Approximate values: calculated results with some random noise added.

With exchange and correlation described by approximate HSE06 hybrid DFT, the association energy for neutral defects (energy cost of separating the pair) for the Si–Nb complex (Si_{Zr}–Nb_{Zr}) in baddeleyite (ZrO2) is about -0.08 eV.
Property: association energy for neutral defects (energy cost of separating the pair); system: the vacancy–S complex (V_{In}–S_{P}) in InP (remark: S_P–v_In can rearrange into a lower defect; v_In(0) can rearrange into a lower defect; the host may rearrange around v_In(0); v_In can rearrange into a lower defect); approximate HSE06 hybrid DFT value: 1.2 eV.
Method: approximate HSE06 hybrid DFT; property: association energy for neutral defects (energy cost of separating the pair); structure: the Mg–Mg complex (Mg_{Hf}–Mg_{Hf}) in ordered Hf0.5Zr0.5O2 (Pc, ordered alloy) (remark: the host may rearrange around Mg_Hf–Mg_Hf(0); the host may rearrange around Mg_Hf(0)); value: about 1.8 eV.
According to approximate HSE06 hybrid DFT, the association energy for neutral defects (energy cost of separating the pair) for a vacancy of La next to interstitial H in rhombohedral LaAlO3 (R-3c) (remark: the host may rearrange around v_La–H_i(0)) equals about 6.58 eV.
The short answer is that the approximate HSE06 hybrid DFT association energy for neutral defects (energy cost of separating the pair) for Hf on Si's site next to a vacancy of O in alpha-quartz SiO2 (P3221) is about -0.42 eV.
The approximate HSE06 hybrid DFT association energy for neutral defects (energy cost of separating the pair) for the Lu–La complex (Lu_{Hf}–La_{Hf}) in baddeleyite-type HfO2 (remark: the host may rearrange around La_Hf–Lu_Hf(0)) is about 0.6 eV.
Note that the approximate HSE06 hybrid DFT association energy for neutral defects (energy cost of separating the pair) for the Mg–Li complex (Mg_{Al}–Li_{Al}) in AlN is 0.24 eV.
With exchange and correlation described by approximate HSE06 hybrid DFT, the association energy for neutral defects (energy cost of separating the pair) for the C–Sc complex (C_{i}–Sc_{Si}) in 4H-SiC is about 2.43 eV.
